Calculated results with some random noise added

| Crystal | Symmetry | Case | Theory | Result |
|---|---|---|---|---|
| ZrO2 | P21/c | +2 state of Be_int, monoclinic | approximate r2SCAN | kinetic barrier to long-range diffusion (along [0 0 1]) 0.61 eV |
| Al2O3 | C2/m | Sb migration by the interstitial mechanism, θ-phase, charge +5 | approximate r2SCAN | energy barrier for diffusion (excluding formation) (along [0 1 0]) 2.91 eV |